Calculated results with some random noise added

Formula, Space group, System, Method, Remark, Result
monoclinic ZrO2, -, Y_{Zr}–F_{i} center, approximate HSE06, Y_Zr–F_i(0) can rearrange into a lower defect; the host may rearrange around Y_Zr–F_i(0); Y_Zr–F_i can rearrange into a lower defect, charge-state transition level (0/2−) referenced to the VBM 2 eV
cubic diamond (C), -, S_{C}–S_{C} center, approximate HSE06, -, charge-state transition level (+/0) referenced to the VBM 3.7 eV
wurtzite GaN, P63mc, P on N's site next to Sc on Ga's site, approximate HSE06, P_N–Sc_Ga(+6) can rearrange into a lower defect; P_N–Sc_Ga(+6) may not be converged, charge-state transition level (6+/+) referenced to the VBM 0.04 eV
3C-GaP, -, O_{P}–S_{P} center, approximate HSE06, the host may rearrange around O_P–S_P(0), charge-state transition level (2+/0) referenced to the VBM 0.68 eV
zinc-blende SiGe, F-43m, "As_{Si}–P_{Ge} center, an ordered alloy", approximate HSE06, As_Si–P_Ge can rearrange into a lower defect, charge-state transition level (+/0) referenced to the VBM 0.83 eV
α-quartz SiO2, -, Al_{Si}–S_{O} center, approximate HSE06, -, charge-state transition level (+/0) referenced to the VBM 1.95 eV
monoclinic HfO2, P21/c, F_{O}–V_{O} center, approximate HSE06, -, charge-state transition level (+/0) referenced to the VBM 5.3 eV
β-Ga2O3, C2/m, N on O's site next to Ti on Ga's site, approximate HSE06, -, charge-state transition level (2+/+) referenced to the VBM 1.48 eV
4H-SiC, -, Ga_{Si}–Ti_{Si} center, approximate HSE06, -, charge-state transition level (0/−) referenced to the VBM -0.41 eV
α-Al2O3, -, Mg_{Al}–Zr_{Al} center, approximate HSE06, -, charge-state transition level (+/0) referenced to the VBM -0.18 eV
HfZrO4, Pc, "Al_{Zr} center, an ordered alloy", approximate HSE06, -, charge-state transition level (0/−) referenced to the VBM 1.27 eV
zinc-blende InP, F-43m, N on P's site next to interstitial H, approximate HSE06, at or just beyond a band edge in HSE06, charge-state transition level (0/−) referenced to the VBM 1.67 eV